Surrogate-model predictions

| Compound | Theory | Remark | W_sep [J m⁻²] |
|---|---|---|---|
| LaNi2(100)/WN(0001) interface | ML-predicted r²SCAN+rVV10 | - | 4.1 |
| YRh2(110)/Hf3AlN(010) interface | ML-predicted r²SCAN+rVV10 | - | 4.6 |
| Pbam Pb3O4(110) on Pnma SrZnO2(001) | ML-predicted r²SCAN+rVV10 | - | 0.9 |
| hexagonal C(0001)/Be2C(111) interface | ML-predicted r²SCAN+rVV10 | this method failed a lab check: work of separation | 0.4 |
| CuS2(100)/Ni2Ge(100) interface | ML-predicted r²SCAN+rVV10 | - | 1.5 |
| TbTe(100)/LaPt2(100) interface | ML-predicted r²SCAN+rVV10 | - | 1.6 |
| Pnma Ni2Si(101) on Cmcm TiSi2(010) | ML-predicted r²SCAN+rVV10 | - | 3.9 |
| TbN(100)/LiCl(100) interface | ML-predicted r²SCAN+rVV10 | - | 0.9 |
| Ti(0001)/C-terminated ζ-Fe2N-structured W2C(110) interface | ML-predicted r²SCAN+rVV10 | this method has passed no lab check, and failed one on pairs that react | 5.4 |
| ScPO4(110)/KCl(100) interface | ML-predicted r²SCAN+rVV10 | - | 0.2 |
| Tm(0001)/TbVO4(100) interface | ML-predicted r²SCAN+rVV10 | this method failed a lab check: work of separation | 2.9 |
| Mo3Si(111)/Ba2NF(01-12) interface | ML-predicted r²SCAN+rVV10 | this method failed a lab check: work of separation | 0.9 |
| Pm-3m FeCo(110) on Fm-3m LaMg3(100) | ML-predicted r²SCAN+rVV10 | - | 2.8 |
| P3221 SiO2(10-10) on I4/mmm Ba2PbO4(110) | ML-predicted r²SCAN+rVV10 | - | 3.2 |
| Ag(111)/SrAgP(0001) interface | ML-predicted r²SCAN+rVV10 | this method failed a lab check: work of separation | 1.2 |
| BaMg2Sb2(0001)/TlBr(100) interface | ML-predicted r²SCAN+rVV10 | - | 0.4 |
| CaWO4(112)/TmOI(001) interface | ML-predicted r²SCAN+rVV10 | - | 0.2 |
| LaS(100)/Li3Sb(100) interface | ML-predicted r²SCAN+rVV10 | this method failed a lab check: work of separation | 0.9 |
| K2PtCl4(100)/TlSe(100) interface | ML-predicted r²SCAN+rVV10 | - | 0.2 |
| ScSb(100)/Hf2Si(211) interface | ML-predicted r²SCAN+rVV10 | - | 1.9 |
| SiTe2(10-10)/Mo2N(100) interface | ML-predicted r²SCAN+rVV10 | - | 1.8 |
| TiTe2(0001)/HoS(100) interface | ML-predicted r²SCAN+rVV10 | - | 0.8 |
| LiC(011)/Cs2ZrCl6(110) interface | ML-predicted r²SCAN+rVV10 | - | 0.2 |
| Mo(110)/Zr5Te4(100) interface | ML-predicted r²SCAN+rVV10 | - | 1.9 |